Output of a DFT surrogate for possibly hypothetical materials

compound, symmetry, system, method, remark, result
BaMgGeO4, P63, (10-10) surface, ML-r2SCAN meta-GGA, -, surface energy 1.1 J/m2
amorphous Al77Hf23 oxynitride with 50% N, -, -, ML-r2SCAN+rVV10, a learned potential made the glass, formation energy -2.3 eV/atom
"non-crystalline Si-Al-La-O-N (cation ratio Si:Al:La = 40:38:22, N/(N+O) = 0.34)", -, -, ML-r2SCAN meta-GGA, a learned potential made the glass, formation energy -2.5 eV/atom
NiAl(110) deposited on TiSi2(111) (C54 structure), -, -, ML-r2SCAN+rVV10, this method failed a lab check, work of separation 2.5 J/m²
triclinic InCs5Te3 (100) surface, "P1, no. 1", -, ML-r2SCAN meta-GGA, -, surface energy 0.2 J/m2
Hf2W2MoTc2Zn, P4/mmm, -, ML-DFT (PBEsol), -, formation energy -0.2 eV/atom
bcc chromium metal, -, isolated Ag solute atom, ML-r2SCAN meta-GGA, -, heat of solution from its element 1.9 eV
Pb(111) deposited on C(001) (diamond structure), -, -, ML-r2SCAN+rVV10, this method failed a lab check, work of separation 1.7 J/m²
PtSb/a-Al2O3, -, -, ML-r2SCAN meta-GGA, a learned potential made the glass; this method failed a lab check, effective work function 4.7 eV
orthorhombic BiSnZr (130) surface, "Cmcm, no. 63", -, ML-r2SCAN+rVV10, -, surface energy 1.1 J/m2
In0.0625Ga0.9375As/Al0.1875Ga0.8125As on GaAs(001), -, -, ML-HSE06 + SOC, this method failed a lab check, hole barrier from the first layer into the second 0.1 eV
orthorhombic calcium metaborate, "Pccn, no. 56", -, ML-HSE06 hybrid DFT, -, predicted band gap 7.7 eV
"non-crystalline Si–As–Se–S (32 at.% Si, 27 at.% As, 4 at.% Se and 37 at.% S)", -, -, ML-r2SCAN+D3, a learned potential made the glass, formation energy -0.3 eV/atom
"interface of Ga0.625Al0.375N with In0.125Al0.4375Ga0.4375N, coherently strained to (0001)-oriented GaN", -, -, ML-HSE06 + SOC, this method failed a lab check, electron barrier from the first layer into the second -0.3 eV
amorphous P68Mg28Sn4 oxide, -, -, ML-r2SCAN+rVV10, a learned potential made the glass, Young's modulus 60 GPa
Sr2Tm6TiSiO15, P-42m, -, ML-r2SCAN meta-GGA, -, bulk modulus 143 GPa
cubic PtTiGe, "F-43m, no. 216", "tin at the germanium position (Sn_Ge), in the growth environment that most promotes this defect", ML-r2SCAN with HSE06 band edges, further charges may be stable, formation energy with Fermi level in mid gap -0.1 eV
trigonal IrLiNa2H6, "P-3m1, no. 164", -, ML-r2SCAN meta-GGA, -, static dielectric constant 8
tetragonal NiKLi2F6, "I4/mmm, no. 139", -, ML-HSE06 hybrid DFT, -, electronic permittivity 2.3
LuRh2(100) contact to Bi2O2Te(103), -, -, ML-r2SCAN+rVV10 with HSE06 band edges, this method failed a lab check, electron barrier -0.3 eV
monoclinic V2ThMgO8, "P2_1, no. 4", -, ML-r2SCAN+U, -, predicted band gap 3.5 eV
Cmcm YSi(001) on Cmcm Sr3Sn2O7(100), -, -, ML-r2SCAN+rVV10 with HSE06 band edges, this method failed a lab check, electron barrier -0.1 eV
monoclinic ZnCu2Se2O6Cl2, "P2_1, no. 4", -, ML-r2SCAN meta-GGA, -, mean electron effective mass 9 m_e
triclinic Ga2Zn3CdAg2S8, "P1, no. 1", silicon at the gallium position (Si_Ga), ML-r2SCAN with HSE06 band edges, further charges may be stable, transition level above valence band (+1/0) 2.6 eV
tetragonal SnNd2CsH2I2Br5, "P4/mmm, no. 123", -, ML-r2SCAN+rVV10, -, mean electron effective mass 0.6 m_e
orthorhombic RhPtNaO4, "Pnma, no. 62", -, ML-r2SCANh, -, static dielectric constant 10
CuZn(110) deposited on ZrO2(110) (polar orthorhombic hafnia structure), -, -, ML-r2SCAN+rVV10 with HSE06 band edges, -, electron barrier 2.0 eV
Sr2CaSiF2, P63/mmc, -, ML-HSE06 hybrid DFT, -, predicted band gap 1.1 eV
amorphous Hf54Te46 oxide, -, -, ML-r2SCAN with HSE06's shift, a learned potential made the glass; this method failed a lab check, predicted Tauc gap 3.9 eV
hexagonal Ag3Pt2Sc3, "P-62m, no. 189", -, ML-r2SCAN meta-GGA, -, plasma frequency 3.9 eV
Li2RhF6, P42/mnm, -, ML-r2SCAN meta-GGA, -, shear modulus 29 GPa
hexagonal Ta2H3 (0001) surface, "P6_3/mmc, no. 194", -, ML-r2SCAN meta-GGA, -, surface energy 0.9 J/m2